Crystal; Space group; Functional; Elastic tensor component C12 [GPa]
La₂Yb₄BiSb₄; Pmn2₁; ML-r²SCAN+rVV10; 30
scheelite-type AgReO₄; -; ML-r2SCAN; 46
Hf2Y2Bi2P; I4/mmm; ML-r²SCAN+rVV10; 46
PbInSnF₆; P312; ML-r²SCAN+U; 51
IrPaW₄; F4̄3m; ML-r2SCAN; 206
K2Pt(CN)4I2; P21/c; ML-r2SCAN; 9
Ba₂RuGa₂; I4₁/a; ML-r2SCAN; 25
Sc₈Ag₂Al; C2/m; ML-r2SCAN; 48
Th₃Zr₃VBi₂; P6̄2m; ML-r2SCAN; 64
TaTe; R3̄m; ML-r²SCAN+rVV10; 49
BaMg₅Ni₂; Immm; ML-r2SCAN; 31
GdNbO4; C2/m; ML-r2SCAN; 94
La3NiAu; Cmcm; ML-r2SCAN; 36
La₅CoFe₄O₁₅; Cc; ML-r²SCAN+U; 118
YAg₂GeSi; I4mm; ML-r2SCAN; 57
Ba2CrO4Cl; Pbcm; ML-r²SCAN+U; 37
MgAg₂Pd₂; C2/m; ML-r2SCAN; 101
YBa₂AuSn; I4mm; ML-r2SCAN; 23
Sr₃Pt₂TiO₉; P3̄m1; ML-r2SCAN; 119
SrMg3Rh; Pm-3m; ML-r2SCAN; 19
Hf6CuAgS12; P-62m; ML-r2SCAN; 41
Ca₁₈CuP₁₀O₄₆; I422; ML-PBEsol+U; 63
Ir2MnGa; Fm-3m; ML-r2SCAN; 201
Sc5InSi8Pd8Pt6; Amm2; ML-r2SCAN; 131